# Output of a DFT surrogate for known or invented materials

With ML-r2SCAN+rVV10, we obtain for LaH2(111) [Fm-3m]/CdTe(100) [F-43m] (remark: this method failed a lab check) an ideal work of separation (W_sep) of 1.12 J/m^2.
Calculations on monolayer WSe2 on Cu(111) with ML-r2SCAN+rVV10 with HSE06 band edges (remark: this method failed a lab check) yield a Schottky barrier height for electrons of 0.65 eV.
Calculations on Bi and Sn on each other's sites in Bi2SnO6 (Pc) (charge: 0) with ML-r2SCAN yield a formation energy of a pair of neighbouring anti-site defects of 0.37 eV.
With ML-r2SCAN+rVV10 with HSE06 band edges, we obtain for SrZrN2(10-14) [R-3m] on top of Si3Ge(110) [P-4m2] [diamond structure (100)] a valence band step from Si3Ge to SrZrN2 of -1.10 eV.
Calculations on β-In0.5Ga1.5O3/β-In0.25Ga1.75O3 on β-Al1.25Ga0.75O3(001) with an ML model of a dielectric-dependent hybrid+SOC (remark: this method failed a lab check) yield a valence band step from β-In0.25Ga1.75O3 to β-In0.5Ga1.5O3 of 0.14 eV.
Calculations on Ca3Ga2Si4O14 (C2) with ML-r2SCAN (remark: without LO-TO splitting) yield a highest Γ-point phonon frequency of 1059 cm⁻¹.
Calculations on S on Ag's site in AgMg2AlS4 (I-42m) (in the growth that favours it most) with ML-r2SCAN+rVV10 with HSE06 band edges (remark: further charges may be stable) yield a formation energy (E_F = E_g/2) of 1.65 eV.
With ML-r2SCAN, we obtain for Y5Zr3N8 (R-3m) a resistivity ρ at 300 K of 15.3 micro-ohm cm.
Calculations on Al0.5625Ga0.4375As0.0625Sb0.9375/AlSb on InAs(001) with ML-HSE06+SOC (remark: this method failed a lab check) yield a conduction band step from Al0.5625Ga0.4375As0.0625Sb0.9375 to AlSb of 0.00 eV.
Calculations on Mn5Si3 on 4H-SiC(0001) with ML-r2SCAN with HSE06 band edges (remark: this method failed a lab check) yield a Schottky barrier height for electrons of 1.23 eV.
Calculations on PtP2O6F2 (P-3) with ML-r2SCAN+rVV10 yield an electron effective mass m* of 9.5 m_0.
With ML-r2SCAN, we obtain for Sc3Ru3GeP2 (10-10) (P-62m) an E_vac − E_F of 3.62 eV.
Calculations on CuIn3Se5 (Fdd2) with ML-HSE06 yield an estimated band gap of 1.13 eV.
With ML-r2SCAN, we obtain for Si3Hg3PtO11 (Cm) a heat of formation of -1.65 eV/atom.
With ML-r2SCAN, we obtain for NaB6 (Pm-3m) a K_0 of 141 GPa.
With ML-r2SCAN, we obtain for Sc2CuSnO6 (P21/m) a K_0 of 172 GPa.